Surrogate-model predictions

When a Bi–C defect pair (Bi_Ge–C_i) in germanium is calculated with estimated hybrid DFT (HSE06), the pair binding energy (positive means attraction) for Bi_Ge⁺¹ + C_i⁻¹ ⇌ (Bi_Ge-C_i)⁰ is 0.61 eV.

When Zn on In's site next to interstitial K in CuAu-I ordered InGaAs2 (P-4m2) (an ordered alloy) is calculated with ML-estimated hybrid DFT (HSE06), the pair binding energy (positive means attraction) for Zn_In⁻¹ + K_i⁺¹ ⇌ (Zn_In-K_i)⁰ is 0.39 eV.

We ran surrogate hybrid DFT (HSE06) on a Mg–Fe defect pair (Mg_Hf–Fe_i) in ordered Hf0.5Zr0.5O2 (#7) (an ordered alloy) and found that its pair binding energy (positive means attraction) for Mg_Hf⁻² + Fe_i⁰ ⇌ (Mg_Hf-Fe_i)⁻² is 0.39 eV.

When a Ga–P defect pair (Ga_S–P_S) in 2H-tungsten disulfide (#194) is calculated with surrogate hybrid DFT (HSE06), the pair binding energy (positive means attraction) for neutral defects is 1.12 eV.

We ran surrogate hybrid DFT (HSE06) on an O–W defect pair (O_N–W_Ga) in gallium nitride and found that its pair binding energy (positive means attraction) for p-type limit, EF = Ev is -2.09 eV.

We ran surrogate hybrid DFT (HSE06) on a B–Cu defect pair (B_Si–Cu_i) in 3C-silicon carbide (#216) and found that its pair binding energy (positive means attraction) for B_Si⁻¹ + Cu_i⁺¹ ⇌ (B_Si-Cu_i)⁰ is 1.52 eV.

When S on Se's site next to interstitial Li in 2H-WSe2 (P63/mmc) is calculated with ML-predicted hybrid DFT (HSE06), the pair binding energy (positive means attraction) for S_Se⁰ + Li_i⁺¹ ⇌ (S_Se-Li_i)⁺¹ is -0.03 eV.

We ran ML-estimated hybrid DFT (HSE06) on Y on Hf's site next to interstitial O in HfO2 (Pca21) and found that its pair binding energy (positive means attraction) for EF = Ev + Eg/2 is 0.12 eV.

When a C–Mg defect pair (C_O–Mg_Zn) in zinc oxide is calculated with surrogate hybrid DFT (HSE06), the pair binding energy (positive means attraction) for C_O⁰ + Mg_Zn⁰ ⇌ (C_O-Mg_Zn)⁰ is -0.35 eV.

We ran surrogate hybrid DFT (HSE06) on a W–K defect pair (W_Cd–K_i) in cadmium telluride and found that its pair binding energy (positive means attraction) for W_Cd⁰ + K_i⁺¹ ⇌ (W_Cd-K_i)⁺¹ is 0.17 eV.

When an O–vacancy defect pair (O_P–V_In) in indium phosphide is calculated with estimated hybrid DFT (HSE06), the pair binding energy (positive means attraction) for neutral defects is 2.06 eV.

When Ca on Al's site next to Nb on Al's site in alpha-Al2O3 (R-3c) is calculated with ML-predicted hybrid DFT (HSE06), the pair binding energy (positive means attraction) for neutral defects is 4.72 eV.

We ran ML-predicted hybrid DFT (HSE06) on a Mg–W defect pair (Mg_Cu–W_Cu) in cuprite cuprous oxide and found that its pair binding energy (positive means attraction) for Mg_Cu⁰ + W_Cu⁰ ⇌ (Mg_Cu-W_Cu)⁰ is 0.58 eV.

We ran ML-hybrid DFT (HSE06) on Re on Sn's site next to interstitial H in rutile SnO2 (P42/mnm) and found that its pair binding energy (positive means attraction) for n-type limit, EF = Ec is -0.21 eV.

When Li on Be's site next to interstitial O in wurtzite BeO (P63mc) is calculated with surrogate hybrid DFT (HSE06), the pair binding energy (positive means attraction) for Li_Be⁰ + O_i⁺¹ ⇌ (Li_Be-O_i)⁺¹ is 1.92 eV.

When a K–Li defect pair (K_i–Li_i) in ceria (CeO2) is calculated with surrogate hybrid DFT (HSE06), the pair binding energy (positive means attraction) for K_i⁺¹ + Li_i⁺¹ ⇌ (K_i-Li_i)⁺² is 0.08 eV.